Approximate values: calculated results with some random noise added.

The energy with respect to the main interfacial site when substituting for phosphorus in the fourth atomic layer of InP obtained with approximate r²SCAN for interfacial S occupying As or P lattice sites in the In0.5Al0.5As/InP(001) heterostructure (sheet concentration of 1.43×10¹⁴ atoms/cm²) is 0.00 eV.
For largely disordered CaCd deposited on Al2O3, with 2 O/nm² at the interface (remark: a learned potential made the glass), approximate r²SCAN gives the ideal work of separation with unrelaxed surfaces as about 2.66 J/m².
If approximate r²SCAN is used for gallium replacing germanium or silicon at the interface between the Ge layer and the Si0.25Ge0.75(001) substrate (sheet concentration of 1.59×10¹⁴ atoms/cm²) (remark: the alloy is an ordered stand-in), the resulting interface segregation energy E_seg with respect to bulk Ge is about 0.04 eV.
In the approximate r²SCAN description of a nearest-neighbor Ge_C–C_i pair in cubic diamond (C) (remark: Ge_C–C_i(-2) may not be converged), the (−/2−) thermodynamic transition level above the valence band edge is about 4.43 eV.
Approximate r²SCAN upper bound to the energy barrier for migration in three dimensions for H migration by the interstitial mechanism in BN (P63/mmc, hexagonal, charge +1): about 3.03 eV.
For the (+/0) thermodynamic transition level above the valence band edge for a nearest-neighbor C_N–Ti_Al pair in Al1 N1, the approximate r²SCAN value is -0.34 eV.
The approximate r²SCAN number for the ΔE_seg per defect of a Σ11(113) Ir grain boundary with N segregated to interstitial site 1 is -0.79 eV.
As for a PtTe2/MoTe2 van der Waals heterostructure (remark: this method failed a lab check: barrier for holes), the hole barrier from MoTe2 into PtTe2 with approximate r2SCAN+rVV10 with HSE06 band edges comes out at about -0.41 eV.
We report the approximate r²SCAN ideal work of separation with unrelaxed surfaces for Pb deposited on SiO2 (remark: a learned potential made the glass) as about 0.3 J/m².
Approximate r²SCAN | interfacial Sb occupying As or P lattice sites in the In0.5Ga0.5P/GaAs(001) heterostructure (sheet concentration of 0.78×10¹⁴ atoms/cm²) | segregation energy from bulk GaAs | -0.02 eV
